crystal  space group  method  modulus of rigidity [GPa]
bismuth tungstate  P312  ML-r²SCAN+U  39.5
Pr<sub>12</sub>Si<sub>5</sub>Se<sub>28</sub>  P1  ML-r²SCAN+rVV10  27.9
AcLa2Y3Ga2Co  Cm  ML-r²SCAN  23.2
CaMg2Ga2  C2/m  ML-r²SCAN  26.4